Surrogate-model predictions

surrogate HSE06 hybrid DFT run on beta-Ga2O3 (space group C2/m, no. 12), Al-Na pair (Al_Ga–Na_Ga) finished: binding energy (positive if they attract) (Al_Ga(0) + Na_Ga(-2) → Al_Ga–Na_Ga(-2)) = 0.03 eV
ML-predicted HSE06 hybrid DFT run on InGaZnO4 (space group P2/m), La on Zn's site next to a vacancy of Ga, an ordered alloy (remark: shallow levels aren't counted) finished: transition level above valence band (+1/-1) = 1.43 eV
ML-HSE06 hybrid DFT run on Si2N2O (space group Cmc21), In on Si's site next to In on Si's site (remark: shallow levels aren't counted) finished: transition level above valence band (0/-1) = 1.07 eV
ML-predicted HSE06 hybrid DFT run on monoclinic ZrO2, Ba-Si pair (Ba_Zr–Si_O) finished: binding energy (positive if they attract) (Fermi level at mid-gap) = 3.16 eV
ML-predicted HSE06 hybrid DFT run on molybdenite (MoS2) (space group P6_3/mmc, no. 194), Nb-Co pair (Nb_Mo–Co_i) finished: binding energy (positive if they attract) (Fermi level at mid-gap) = 0.5 eV
ML-HSE06 hybrid DFT run on zinc-blende ZnS (space group F-43m), Hf on Zn's site next to In on Zn's site (remark: shallow levels aren't counted) finished: transition level above valence band (+3/+2) = 2.04 eV
ML-HSE06 hybrid DFT run on alpha-GaN, Cu-Mn pair (Cu_Ga–Mn_Ga) (remark: shallow levels aren't counted) finished: transition level above valence band (-2/-3) = 2.82 eV
ML-predicted HSE06 hybrid DFT run on α-quartz SiO2 (space group P3221), B on Si's site next to a vacancy of Si (remark: shallow levels aren't counted) finished: transition level above valence band (-1/-2) = 4.82 eV